Estimated by a model fitted to DFT

According to ML-r2SCAN+rVV10, an orthorhombic perovskite YScO₃ (001)/palmierite-type Ba₃V₂O₈ (011̄2) junction has a separation work of 1.5 J/m^2.

According to ML-r2SCAN+rVV10, Pnma Cr3C2(001) on I-42d MgSiAs2(110) (remark: this method failed a lab check: work of separation) has a separation work of 2.7 J/m^2.

According to ML-r2SCAN+rVV10, Pm-3m HoHg(110) on P-62m Pd2Si(10-10) has a separation work of 2.8 J/m^2.

According to ML-r2SCAN+rVV10, an orthorhombic Li₂PdO₂ (011)/cubic Ge (111) junction has a separation work of 0.6 J/m^2.

According to ML-r2SCAN+rVV10, an orthorhombic Ni₂Si (001)/hexagonal MoP (101̄1) junction has a separation work of 3.6 J/m^2.

At the ML-r2SCAN+rVV10 level, a cubic Si (100)/tetragonal ZnSnP₂ (110) junction shows a separation work of 1.7 J/m^2.

At the ML-r2SCAN+rVV10 level, a cubic SrF₂ (111)/ε-ZnO₂H₂ (001) junction shows a separation work of 0.6 J/m^2.

According to ML-r2SCAN+rVV10, a body-centered cubic V (100)/tetragonal Nb₃Si₂ (100) junction has a separation work of 4.9 J/m^2.